1. rhombohedral ordered In0.5Ga0.5F3 (R-3), (14-50) face: ML-r2SCAN+rVV10 surface energy per unit area 1.0 J m⁻²
2. cubic Sc4C3 (I-43d), Ga on the C site (Ga_C): ML-HSE (remark: further charges may be stable) acceptor level (-1/0) above E_v 0.1 eV
3. tetragonal Ba4SiTe2 (I-42d), for T = 300 K: ML-r²SCAN phonon thermal conductivity of the isotopically pure crystal 1.1 W m⁻¹ K⁻¹
4. triclinic LaHSe (P-1): ML-r2SCAN, quasi-harmonic to first order r²SCAN orientation-averaged coefficient of linear thermal expansion at 300 K 12 ppm/K
5. ErAu2 in contact with Ga2AsSb(110): ML-r2SCAN with HSE06 band edges (remark: this method failed a lab check; 4f levels left out) Φ_Bn 0.0 eV
6. CsTaI6 (C2/c): ML-r2SCAN+rVV10 electron band mass 1.4 m_e
7. monoclinic Ca4FeNbO8 (P21/c), (100) face: ML-r²SCAN surface energy per unit area 1.1 J m⁻²
8. P42/nmc ZrO2(101) on P-3m1 ZrS2(0001): ML-r2SCAN+rVV10 with HSE06 band edges band offset VBM(ZrO2) − VBM(ZrS2) -0.8 eV
9. TiS2 (P-3m1), Nb on Ti's site, in the growth that favours it most: ML-r2SCAN+rVV10 with HSE06 band edges (remark: further charges may be stable) defect formation energy with E_F halfway between the VBM and CBM 0.3 eV
10. film of Al(111) on ZrO2(101) (tetragonal zirconia type): ML-r2SCAN+rVV10 with HSE06 band edges Φ_Bn 1.2 eV
11. tetragonal CaMnGe (P4/nmm): ML-r²SCAN bulk modulus 57 GPa
12. V2AlC(0001)/Ba5Nb4O15(0001) Schottky contact: ML-r2SCAN+rVV10 with HSE06 band edges (remark: this method failed a lab check) Φ_Bn 0.4 eV
13. monoclinic Ca2LuTaO6 (Pc), (210) face: ML-r²SCAN surface energy per unit area 1.4 J m⁻²
14. monoclinic Tl2CdSnTeSeSb2 (Cm): ML-r2SCANh static relative permittivity 37
15. InP/InAsP (12.5% P) heterojunction, coherently strained to (001)-oriented In0.875Al0.125As: ML-HSE06+SOC (remark: this method failed a lab check) band offset CBM(InAs0.875P0.125) − CBM(InP) -0.4 eV
16. TbIrIn3 (Pnma), (101) surface: ML-RPBE E_ads of OH (RPBE) -1.2 eV